ZnCo2Hf [#225] / ML-r2SCAN / αV/3 at 300 K: 11.3 ×10⁻⁶ K⁻¹